ML estimates for possibly hypothetical materials (not first-principles results)

With ML-r2SCAN meta-GGA, we obtain for ZnInCo₂Ni₁₁Au₅ (I4̄2m) a predicted electronic band gap of 0.0 eV.
Calculations on amorphous Si60Mg29Y11 oxynitride with 53% N with ML-r2SCAN with HSE06's shift (remark: a learned potential made the glass; this method failed a lab check) yield a predicted optical band gap (Tauc) of 4.7 eV.
With ML-HSE06 hybrid DFT, we obtain for Ta₂Nb₇Mo₂S₈ (P1̄) a predicted electronic band gap of 0.0 eV.
With ML-HSE06 hybrid DFT, we obtain for Sr₅Bi₂O₂ (Ima2) a predicted electronic band gap of 1.5 eV.
Calculations on melt-quenched amorphous silicon magnesium lanthanum oxide (Si₀.₆₂Mg₀.₃₁La₀.₀₇O₁.₆₅₅) with ML-r2SCAN meta-GGA (remark: a learned potential made the glass) yield a per-atom formation energy of -3.0 eV atom⁻¹.
With ML-r2SCAN+rVV10 with HSE06 band edges, we obtain for the cubic germanium telluride (111)/BaMg₂Sb₂(0001) interface, fit 2 a valence band step from BaMg₂Sb₂ to GeTe of 0.4 eV.
With ML-r2SCAN meta-GGA, we obtain for a-Ta-Co-Hf (37 at.% Co and 17 at.% Hf, balance Ta) (remark: a learned potential made the glass) an energy of formation ΔE_f of 0.0 eV atom⁻¹.
With ML-HSE06 + spin-orbit coupling, we obtain for the junction between In₀.₅₆₂₅Al₀.₃₁₂₅Ga₀.₁₂₅P and In₀.₅₆₂₅Al₀.₄₃₇₅P, pseudomorphic on InP(001) (remark: this method failed a lab check) a conduction band step from In₀.₅₆₂₅Al₀.₃₁₂₅Ga₀.₁₂₅P to In₀.₅₆₂₅Al₀.₄₃₇₅P of 0.0 eV.
Calculations on Th2CAs (P63/mmc) with ML-r2SCAN meta-GGA yield a resistivity ρ at 300 K of 46 μΩ·cm.
With ML-r2SCAN meta-GGA, we obtain for ScZnAu₄ (P4/mmm) a predicted electronic band gap of 0.0 eV.
Calculations on Fm-3m LaBi(100) on Fm-3m NaF(100) with ML-r2SCAN+rVV10 (remark: this method failed a lab check) yield a work of separation per unit area of 0.4 J/m^2.
With ML-r2SCAN+rVV10, we obtain for Sr₅Y₂Mg₄P₈ (C2) a shear modulus G of 39 GPa.
With ML-r2SCAN meta-GGA, we obtain for Cu₃P₆S₈N₂O₂₀F₃₈ (Cc) an E_form of -1.9 eV atom⁻¹.
With ML-r2SCAN meta-GGA, we obtain for melt-quenched amorphous Si-Sc-O (cation ratio Si:Sc = 81:19) (remark: a learned potential made the glass) a predicted gap with tail states of 4.5 eV.
With ML-r2SCAN meta-GGA, we obtain for Ba2TlTaO6 (P63/mmc) an ε_s of 43.
Calculations on a Co₅Rh₃(001) slab (C2/c) with ML-r2SCAN meta-GGA yield a surface energy γ of 2.3 J/m^2.
With ML-HSE06 hybrid DFT, we obtain for SrPb₂Br₂F₁₂ (R3) a predicted electronic band gap of 4.6 eV.
With ML-r2SCAN meta-GGA, we obtain for Sc₆Cd₃OS₂ (Ibam) a Drude plasma frequency of 2.3 eV.
With ML-r2SCAN+rVV10, we obtain for melt-quenched amorphous calcium boron silicon oxide (Ca₀.₄₇B₀.₃₆Si₀.₁₇O₁.₃₅) (remark: a learned potential made the glass) an energy of formation ΔE_f of -3.0 eV atom⁻¹.
With ML-r2SCAN+rVV10, we obtain for CsMg₆Ca₂₄Bi₂₄ (P4/m) an E_form of -0.9 eV atom⁻¹.
Calculations on a Ta₂Ti₅Pb₅O₂₁(010) slab (P2/c) with ML-RPBE yield a DFT-RPBE adsorption energy E_ads of H of -0.6 eV.
Calculations on Sb(0001) on Ni2Si(210) (Co2Si structure) with ML-r2SCAN+rVV10 (remark: this method failed a lab check) yield an interface separation energy of 1.3 J/m^2.
Calculations on Cs4Rb4Ac3La3Bi2Se16 (P-4m2) with ML-r2SCAN+rVV10 yield an effective mass of holes of 1.1 m₀.
With ML-r2SCAN+rVV10, we obtain for melt-quenched amorphous Si-Ca-O (cation ratio Si:Ca = 96:4) (remark: a learned potential made the glass) an elastic modulus (E) of 68 GPa.